Estimates for ideal, clean interfaces

With estimated r²SCAN+rVV10, we obtain for P63/mmc Sr(10-10) on I4/mmm La2O2Te(101) (remark: this method failed a lab check: work of separation) a work of separation (WoS) of 1 J m⁻².